Estimated by a model fitted to DFT

ZrSiO4 (I41/amd), vacancy-assisted S on O sites (with V_O) in charge state 0, zircon-type; ML-predicted r2SCAN; diffusion barrier 3.97 eV
α-Al2O3 (R-3c), nearest-neighbor pair of a manganese atom occupying an aluminum site and indium at an aluminum site; ML-HSE06 (remark: shallow levels aren't counted); 0/-1 charge-state transition energy above the VBM 3.55 eV
sphalerite ZnSe, C_Zn-N_i pair; estimated HSE06 (remark: shallow levels aren't counted); distance of the +1/-1 level below the conduction band 0.73 eV
rutile TiO2 (P42/mnm), first-neighbour pair formed by Al at a site normally held by Ti and As at a site normally held by O; ML-estimated HSE06 (remark: shallow levels aren't counted); transition level above valence band (+4/+2) 1.91 eV
4H-SiC, nearest-neighbor pair of selenium in place of one silicon atom and boron replacing a silicon atom; estimated HSE06; fixed-charge binding energy for B_Si(-1) + Se_Si(+1) → B_Si–Se_Si(0) 0.66 eV
bixbyite In2O3 (Ia-3), one K atom in an interstitial position and Mg on the In sublattice side by side; ML-estimated HSE06; fixed-charge binding energy (q = +1) 0.34 eV
rhombohedral LaAlO3, complex of a Cd atom occupying an Al site and a Na_La substitution; surrogate HSE06; E_B (neutral) 0.87 eV
monoclinic HfO2, N-on-O substitution and an extra Hf atom between lattice sites on neighbouring sites; estimated HSE06; binding energy (positive if they attract) (N_O(-1) + Hf_i(-1) → N_O–Hf_i(-2)) 0.18 eV